W₄V₃Nb [P4/mmm] / ML-r2SCAN / ΔHf 0.0 eV atom⁻¹
BaPt3GeSi [Cmcm] / ML-r2SCAN / K0 109 GPa
monoclinic WZnO₄ / ML-r2SCAN / high-frequency dielectric constant ε∞ (r2SCAN) 4.9
WZr₂N₄ [Cmmm], (1 0 0)-oriented surface / ML-PBEsol / surface formation energy 1.3 J/m^2
Nb₂Zr₆C₇ [C2] / ML-r2SCAN / ΔHf -0.9 eV atom⁻¹
SrCa3V2Ga2O12 [P21/c], (11-2) surface / ML-r2SCAN / ionization potential 6.4 eV
β-AlₓIn₁₋ₓGaO₃ (x = 0.75)/β-(AlₓIn₁₋ₓ)₂O₃ (x = 0.75) heterojunction, (2̄01) orientation, at the in-plane lattice constant of β-Al₀.₅Ga₁.₅O₃ / an ML model of a dielectric-dependent hybrid+SOC (remark: this method failed a lab check) / valence-band edge of β-Al₀.₇₅In₀.₂₅GaO₃ above that of β-Al₁.₅In₀.₅O₃ 0.1 eV
niobium(110)/calcium zirconate (001) interface / ML-r2SCAN+rVV10 (remark: this method failed a lab check) / W_sep 2.0 J/m^2
CdNb3O8 [P21/c], Nb on Cd's site / ML-r2SCAN with HSE06 band edges (remark: further charges may be stable) / trap level Et − Ev (+/0) 1.0 eV
amorphous 72.6SiO₂–20.4B₂O₃–7Na₂O (mol%) / ML-r2SCAN with HSE06's shift (remark: a learned potential made the glass; this method failed a lab check) / predicted Eg (Tauc) 7.5 eV
a-B₀.₆₇In₀.₂₇Sn₀.₀₆O₁.₅₃ / ML-r2SCAN (remark: a learned potential made the glass) / static relative permittivity 8
3C-SiC(001) covered by ScAu / ML-r2SCAN with HSE06 band edges (remark: this method failed a lab check) / Schottky barrier height for electrons 0.3 eV
largely disordered Hf₃Co gate on a-HfO₂ / ML-r2SCAN (remark: a learned potential made the glass) / ideal work of separation with unrelaxed surfaces 4.1 J/m^2
NiMg₄Ca₂S₇ [R3̄m] / ML-r2SCAN / effective mass of electrons 3 m0
Ba₄₇Ni₅₃ metallic glass / ML-r2SCAN (remark: a learned potential made the glass; the modulus is about 15% above a fully relaxed glass's) / elastic modulus 23 GPa
HfOTe [P63/mcm], (11-22) surface / ML-r2SCAN+rVV10 / ionization potential 4.9 eV